Machine-learning estimates, not calculations

Cmce Ga(111) on R-3m CaCN2(01-12)
functional: estimated r²SCAN+rVV10
remark: this method failed a lab check: work of separation
work of separation W_sep: 0.61 J m-2

P21/m ZrTe3(001) on R-3m Ti8C5(01-15)
functional: estimated r²SCAN+rVV10
work of separation W_sep: 1.77 J m-2

Sc3InN(100)/BAsO4(100)
functional: estimated r²SCAN+rVV10
remark: this method failed a lab check: work of separation
work of separation W_sep: 3.53 J m-2

Pnma LaYO3(001) on P2/c ScNbO4(110)
functional: estimated r²SCAN+rVV10
work of separation W_sep: 1.62 J m-2

P42/mnm CoGa3(001) on Pm-3m NbIr3(100)
functional: estimated r²SCAN+rVV10
work of separation W_sep: 4.79 J m-2

Ru(0001)/PbO(100)
functional: estimated r²SCAN+rVV10
remark: this method failed a lab check: work of separation
work of separation W_sep: 1.25 J m-2

TiRe(100)/Mg(0001)
functional: estimated r²SCAN+rVV10
work of separation W_sep: 3.27 J m-2

MgSb2O6(100)/PbClF(001)
functional: estimated r²SCAN+rVV10
work of separation W_sep: 0.32 J m-2

Pm-3m TmMg(110) on P213 FeSi(110)
functional: estimated r²SCAN+rVV10
remark: this method failed a lab check: work of separation
work of separation W_sep: 3.36 J m-2

P63/mmc La(0001) on Fd-3m C(111)
functional: estimated r²SCAN+rVV10
remark: this method failed a lab check: work of separation
work of separation W_sep: 4.46 J m-2

Nb3Pt(110)/InP(110)
functional: estimated r²SCAN+rVV10
remark: this method failed a lab check: work of separation
work of separation W_sep: 3.2 J m-2

LaScO3(001)/Gd3BiO3(100)
functional: estimated r²SCAN+rVV10
work of separation W_sep: 1.79 J m-2

SnO2(101) (rutile structure) with a TiN(001) overlayer
functional: estimated r²SCAN+rVV10
remark: this method failed a lab check: a work of adhesion's change between two substrates
work of separation W_sep: 2.51 J m-2

TaVO5(101)/TiO2(101) [I41/amd]
functional: estimated r²SCAN+rVV10
work of separation W_sep: 0.44 J m-2

Nb(110)/TiAlN2(110) [rock salt (100)]
functional: estimated r²SCAN+rVV10
work of separation W_sep: 2.8 J m-2

R-3 CaSnF6(01-12) on Pnma SrCaSn(001)
functional: estimated r²SCAN+rVV10
work of separation W_sep: 1.78 J m-2

KZnF3(100)/LaTaO4(001)
functional: estimated r²SCAN+rVV10
work of separation W_sep: 1.19 J m-2

WC(10-10)/HfIr3(111)
functional: estimated r²SCAN+rVV10
work of separation W_sep: 5.08 J m-2

Nb2AlC(0001)/KPrO2(0001)
functional: estimated r²SCAN+rVV10
remark: this method failed a lab check: work of separation
work of separation W_sep: 0.45 J m-2

FeB(110)/Sr2GeSe4(010)
functional: estimated r²SCAN+rVV10
remark: this method failed a lab check: work of separation
work of separation W_sep: 1.06 J m-2

Ta5Ge3(101)/RbO(011)
functional: estimated r²SCAN+rVV10
remark: this method failed a lab check: work of separation
work of separation W_sep: 0.83 J m-2

Pnnm Pd2B(010) on I-4 Ni3P(100)
functional: estimated r²SCAN+rVV10
work of separation W_sep: 3.08 J m-2

Cu(100)/TaN(11-20) [P-62m]
functional: estimated r²SCAN+rVV10
work of separation W_sep: 2.3 J m-2

Sn(110)/Tl(0001)
functional: estimated r²SCAN+rVV10
work of separation W_sep: 1.03 J m-2

MgO2H2(0001)/KErS2(0001)
functional: estimated r²SCAN+rVV10
work of separation W_sep: 0.3 J m-2

LaMg(100)/CaZn2P2(0001)
functional: estimated r²SCAN+rVV10
remark: this method failed a lab check: work of separation
work of separation W_sep: 1.9 J m-2

Cmcm LaRh(010) on I4mm Pb2ZrTiO6(110) [perovskite (100)]
functional: estimated r²SCAN+rVV10
remark: this method failed a lab check: work of separation
work of separation W_sep: 2.58 J m-2

Cu2SnTe3(010)/Hf(10-11)
functional: estimated r²SCAN+rVV10
work of separation W_sep: 2.43 J m-2

RbN3(001)/BP(100)
functional: estimated r²SCAN+rVV10
work of separation W_sep: 1.26 J m-2

Ac(100)/LaSF(001)
functional: estimated r²SCAN+rVV10
remark: this method failed a lab check: work of separation
work of separation W_sep: 1.28 J m-2

Ge(100)/Ca4As2O(001)
functional: estimated r²SCAN+rVV10
work of separation W_sep: 0.98 J m-2

MoC(10−10) (tungsten carbide structure) with a K(110) overlayer
functional: estimated r²SCAN+rVV10
remark: this method has passed no lab check, and failed one on pairs that react
work of separation W_sep: 1.26 J m-2